Estimates, from a fitted model

# ML-estimated high-frequency dielectric constant; ML-estimated bulk modulus B [GPa]; ML-estimated mean atomic volume [Å³ per atom]
Fe12Mg2Ba2S22: 8.7, 47.1, 20
Al0.12Co0.05Ga0.38In0.45P: 9.2, 77, 22
Cu0.02Zn0.98Cr2Se4 (space group Fd-3m): 8.3, 77, 21
Rb3Be2H7: 2.67, 16.1, 16.8
WMoTi3S10: 16.8, 54, 18.6
K2RbN: 4.92, 16.0, 33
ErScO3: 4.15, 177, 12.2
Cu0.7Sr0.3MnO3 (space group Pnma): 8.6, 192, 9.8
Al0.12Ga0.38In0.495Zr0.005As: 11.0, 67, 25
Ca0.6Hg0.4Br2: 3.46, 20.7, 32
Sc1.8Mn0.2O3: 4.08, 185, 11.7
Sr3Bi2SiO8: 4.00, 69, 15.7
Ho2Ti2Ag4SeO8: 6.0, 106, 14.0
FeTbSe3: 11.5, 66, 22
ReCs: 6.6, 23.7, 36
Tl4CaO7: 6.1, 139, 14.1